Surrogate-model predictions

Calculations on the Ag-Ge pair (Ag_Si–Ge_Si) in 4H-silicon carbide [#186] with surrogate HSE06 hybrid DFT (remark: shallow levels aren't counted) yield a (−/0) level relative to the valence band maximum of 0.92 eV. With surrogate HSE06 hybrid DFT, we obtain for the Li-Li pair (Li_i–Li_i) in monoclinic hafnium oxide [#14] (remark: shallow levels aren't counted) a (0/2+) level relative to the valence band maximum of 4.99 eV.